# A fitted model's guesses for known or invented materials

At the ML-r2SCAN level, Sc4Cu7NiBi4O16 (P21) shows an ε(0) of 18.1.

At the ML-r2SCAN level, NiMn14ZrGe10 (P1, triclinic) shows a formation enthalpy of -0.20 eV per atom.

At the ML-r2SCAN level, CdCu2SiTeS3 (Cm, monoclinic) shows a high-frequency dielectric constant ε∞ (r2SCAN) of 7.69.

At the ML-r²SCAN and r²SCAN+rVV10 level, Ag2MgSiTeSe3 (Cm) shows an electronic dielectric constant of 6.80.

According to ML-r2SCAN, V3SiB (Cmcm) has an average linear thermal expansion coefficient at 300 K of 6.5 ppm/°C.

According to ML-r²SCAN+rVV10, non-crystalline 52ZrO2-27BaO-21SrO (mol%) (remark: a learned potential made the glass) has a Young's modulus E of 73 GPa.

At the ML-r2SCAN level, ZnRh5Al2Si2 (P4/mbm, tetragonal) shows a formation enthalpy of -0.83 eV per atom.

According to ML-r²SCAN+rVV10, non-crystalline Ge17Se53Te30 (remark: a learned potential made the glass) has a Young's modulus E of 15.5 GPa.

At the ML-r2SCAN level, Lu and Cr on each other's sites in Lu2CrO6 (P2/c) (charge: 0) shows an energy cost of swapping two nearby atoms of 3.06 eV.

According to ML-r²SCAN and HSE06, Si2O3F2 (R-3m, rhombohedral) has an ε(0) of 3.82.

According to ML-PBEsol, the (010) surface of La5Rh2Ag2 (Cmce) has a vacuum work function of 2.95 eV.

According to ML-r²SCAN+U, W11Y8O46 (P2, monoclinic) has an incompressibility of 76 GPa.

At the ML-r²SCAN+rVV10 with HSE06 band edges level, the VFeSb(110) (F-43m)/Si(100) (Fd-3m) interface, coincidence cell 4 shows a valence band offset of the film with respect to the substrate of -0.17 eV.

At the ML-HSE06 level, SnTiHfO6 (P2_1/c, monoclinic) shows a predicted energy band gap of 4.50 eV.

According to ML-r2SCAN, the (01-2) surface of Th7In8 (P-1) has a vacuum work function of 3.67 eV.

At the ML-r2SCAN level, Ca9Sn3N2 (P-3m1) shows a formation enthalpy of -0.90 eV per atom.

At the ML-r2SCAN level, the (100) surface of TiO (Fm-3m) shows a vacuum work function of 2.32 eV.

At the ML-r2SCAN level, W2LuRbO8 (P-3m1, trigonal) shows an electron band mass of 1.54 m0.

At the ML-RPBE level, the (10-11) facet of NiFe8Nb3 (R3m, rhombohedral) shows a RPBE-calculated nitrogen adsorption energy ΔE_N* of -1.59 eV.

At the ML-r²SCAN+rVV10 with HSE06 band edges level, Sr(Y) in Y2NaPS2 (P-3m1, trigonal) (at the defect's most favorable μ limit) (remark: further charges may be stable) shows a defect formation enthalpy with the Fermi energy at midgap of 0.80 eV.

According to ML-r²SCAN with HSE06's shift, non-crystalline 74.5SiO2-6.4B2O3-9.6SrO-9.6MgO (mol%) (remark: a learned potential made the glass; this method failed a lab check) has a predicted Tauc-plot optical bandgap of 6.90 eV.

According to ML-r²SCAN+rVV10, non-crystalline Al17Te58Se25 (remark: a learned potential made the glass) has a density of 5.03 g/cm3.

According to ML-r²SCAN+rVV10, Ga2PbTe4 (Pnma, orthorhombic) has an effective mass (holes) of 0.62 m0.

According to ML-r²SCAN+rVV10 with HSE06 band edges, Tl(0001) (P6_3/mmc) on a RbAgO(101) (I4/mmm) substrate (remark: this method failed a lab check) has a ΦBn of 0.79 eV.